Estimates from a network trained on simulations for known or invented materials (not simulated directly)

With ML-DFT (r2SCAN), we obtain for the Ga3VTi4(112) surface in I4/mcm a work function Φ of 3.94 eV.
Calculations on the GaAu2Sn(11-21) surface in P63/mmc with ML-DFT (r2SCAN) yield a work function Φ of 4.52 eV.